Learned estimates of DFT results for possibly hypothetical materials:

crystal & space group & functional & electronic part of the relative permittivity (εel) \\
\hline
Be₂Al₈SiO₁₆ & No. 174 & ML-DFT-HSE06 & 2.93 \\